# Surrogate-model predictions for possibly hypothetical materials (not simulated directly)

When ZrS2 (0001)/InGaN2 (100) [wurtzite (11-20)] is calculated with ML-r2SCAN+rVV10 (remark: this method failed a lab check), the work of separation is 0.60 J m⁻².